Surrogate-model predictions

We ran ML-r2SCAN+rVV10 on hexagonal SrAg5(0001) on top of rhombohedral CdCl2(0001) (remark: this method failed a lab check: work of separation) and found that its work of separation is 0.4 J/m².
We ran ML-r2SCAN+rVV10 on orthorhombic Bi2GeO5(110) on top of orthorhombic SrCO3(100) and found that its work of separation is 0.8 J/m².
When fluorite-type DyH2(111) on top of tetragonal Ca4As2O(001) is calculated with ML-r2SCAN+rVV10 (remark: this method failed a lab check: work of separation), the work of separation is 0.8 J/m².
We ran ML-r2SCAN+rVV10 on α-Al(111) on top of cubic YIr2(110) and found that its work of separation is 4.2 J/m².
We ran ML-r2SCAN+rVV10 on I4/mmm TiH2(101) on P6/mmm ZrB2(0001) and found that its work of separation is 5 J/m².
When bcc Li(100) on top of tetragonal CdSiAs2(110) is calculated with ML-r2SCAN+rVV10 (remark: this method failed a lab check: work of separation), the work of separation is 1.7 J/m².
When hexagonal Ni3N(10-11) on top of tetragonal WSi2(101) is calculated with ML-r2SCAN+rVV10, the work of separation is 5.2 J/m².
When orthorhombic SrSnO3(001) on top of orthorhombic Sb2Se3(100) is calculated with ML-r2SCAN+rVV10, the work of separation is 0.6 J/m².